Estimates, from a fitted model

For each compound: ML-estimated bulk modulus B [gigapascals]; ML-estimated Debye temperature θ_D [K]
Eu5Co3Sn2Te3As12: 58 232
CeLaBO5: 129 411
Sc$_{3}$BO$_{6}$: 180 659
ZrLi$_{2}$SiTe$_{5}$: 25.6 179
CaBa(SiO3)2: 82 457
CrO9Ru2Sr3: 157 418
Cs3BaScAs2F18: 17.2 191
CaSnGa: 46.1 262